Formula & Method & Remark & Hole barrier from the first layer into the second layer [eV] \\
\hline
In0.0625Al0.9375As0.4375P0.5625/In0.625Al0.375As heterojunction (substrate: Al0.1875Ga0.8125As(001)) & ML-HSE06+SOC & this method failed a lab check & -0.72 \\
Al0.375Ga0.625Sb/In0.125Ga0.875Sb heterojunction (substrate: GaSb(001)) & ML-HSE06+SOC & this method failed a lab check & -0.21 \\
In0.8125Ga0.1875As/In0.25Al0.5625Ga0.1875As heterojunction (substrate: InP(001)) & ML-HSE06+SOC & this method failed a lab check & 0.30 \\
Hg0.25Zn0.75S0.9375Te0.0625/In0.4375Ga0.5625P heterojunction (substrate: InP(001)) & ML-HSE06+SOC & this method failed a lab check & -0.40 \\
GaAs/GaAs0.5Sb0.5 on InP(001) & ML-HSE06+SOC & this method failed a lab check & -0.21 \\
AlP/In0.5Al0.4375Ga0.0625P heterojunction (substrate: GaP(001)) & ML-HSE06+SOC & this method failed a lab check & -0.51 \\
Al0.9375Ga0.0625As0.125P0.875/Si heterojunction (substrate: Ge(110)) & ML-HSE06+SOC & this method failed a lab check & -0.72 \\
In0.3125Ga0.6875As/AlP heterojunction (substrate: InP(001)) & ML-HSE06+SOC & this method failed a lab check & 0.69 \\
GaAs0.375Sb0.625/Al0.1875Ga0.8125Sb on InP0.625Sb0.375(001) & ML-HSE06+SOC & this method failed a lab check & 0.04 \\
In0.625Ga0.375As0.5625P0.4375/InP0.8125Sb0.1875 heterojunction (substrate: AlP0.5625Sb0.4375(001)) & ML-HSE06+SOC & this method failed a lab check & -0.28 \\
In0.8125Ga0.1875As/In0.25Ga0.75As on InAs0.0625P0.9375(110) & ML-HSE06+SOC & this method failed a lab check & 0.03 \\
In0.125Ga0.875As0.1875P0.8125/GaAs0.625P0.375 on GaP(001) & ML-HSE06+SOC & this method failed a lab check & -0.25 \\
In0.8125Al0.1875As0.625P0.375/In0.25Ga0.75As heterojunction (substrate: InAs(001)) & ML-HSE06+SOC & this method failed a lab check & -0.38 \\
AlP0.8125Sb0.1875/In0.9375Ga0.0625As0.625P0.375 heterojunction (substrate: GaAs(110)) & ML-HSE06+SOC & this method failed a lab check & -0.60 \\
In0.4375Ga0.5625As/In0.6875Al0.1875Ga0.125As0.8125Sb0.1875 on In0.375Ga0.625As(001) & ML-HSE06+SOC & this method failed a lab check & -0.26 \\
ZnSe/Al0.3125Ga0.6875As0.625P0.375 heterojunction (substrate: AlAs0.3125P0.6875(001)) & ML-HSE06+SOC & this method failed a lab check & -0.56 \\
Al0.5Ga0.5As/In0.3125Al0.5625Ga0.125P heterojunction (substrate: GaAs(001)) & ML-HSE06+SOC & this method failed a lab check & 0.47 \\
GaSb/Hg0.5Mg0.5Te heterojunction (substrate: CdTe(001)) & ML-HSE06+SOC & this method failed a lab check & 0.87 \\
Al0.1875Ga0.8125As0.0625Sb0.9375/AlSb on Al0.8125Ga0.1875Sb(001) & ML-HSE06+SOC & this method failed a lab check & 0.40 \\
Al0.8125Ga0.1875As/In0.6875Al0.3125As heterojunction (substrate: GaAs(001)) & ML-HSE06+SOC & this method failed a lab check & -0.52 \\
Al0.125Ga0.875As0.5625Sb0.4375/InP on In0.525Ga0.475P(001) & ML-HSE06+SOC & this method failed a lab check & 0.82 \\
InP0.4375Sb0.5625/AlP heterojunction (substrate: InP(001)) & ML-HSE06+SOC & this method failed a lab check & 1.24 \\
In0.875Al0.125P/Hg0.375Cd0.625S0.6875Te0.3125 on GaSb(001) & ML-HSE06+SOC & this method failed a lab check & 0.08 \\
Hg0.0625Zn0.9375Se/Al0.8125Ga0.1875As on GaAs(001) & ML-HSE06+SOC & this method failed a lab check & -0.43 \\
In0.5Ga0.5As0.9375Sb0.0625/In0.25Al0.75As0.8125Sb0.1875 heterojunction (substrate: In0.9375Ga0.0625P(001)) & ML-HSE06+SOC & this method failed a lab check & 0.25 \\
In0.3125Ga0.6875P/Ge heterojunction (substrate: GaAs(001)) & ML-HSE06+SOC & this method failed a lab check & -0.93 \\
In0.25Al0.75As/Al0.6875Ga0.3125As0.75Sb0.25 heterojunction (substrate: Ge(110)) & ML-HSE06+SOC & this method failed a lab check & -0.38 \\
Si/Si0.34375Ge0.65625 heterojunction (substrate: Si(110)) & ML-HSE06+SOC & this method failed a lab check & -0.71 \\
AlAs0.125P0.8125Sb0.0625/Al0.4375Ga0.5625As heterojunction (substrate: Si(001)) & ML-HSE06+SOC & this method failed a lab check & -0.54 \\
Si0.28125Ge0.65625Sn0.0625/Si0.34375Ge0.5625Sn0.09375 heterojunction (substrate: Si0.75Ge0.25(001)) & ML-HSE06+SOC & this method failed a lab check & -0.01 \\
Si0.5Ge0.4375Sn0.0625/Si0.75Ge0.25 heterojunction (substrate: Si(110)) & ML-HSE06+SOC & this method failed a lab check & 0.43 \\
In0.625Al0.375As0.3125P0.6875/In0.375Al0.625P on GaAs(001) & ML-HSE06+SOC & this method failed a lab check & 0.41 \\